Surrogate-model predictions

Q: What does ML-r2SCAN+rVV10 give for Fm-3m Pd(111) on Fm-3m BaS(100) (remark: this method failed a lab check: work of separation)?
A: The work of separation is 1.4 J/m².